ML estimates for materials that may not exist.

When Ir2ThGe2 (space group P4/nmm) is calculated with ML-r2SCAN meta-GGA, the modulus of elasticity in shear is 65 GPa. When amorphous Sn41Si26In16Zr17 oxide is calculated with ML-r2SCAN with HSE06's shift (remark: a learned potential made the glass; this method failed a lab check), the predicted band gap energy by the Tauc method is 3.54 eV.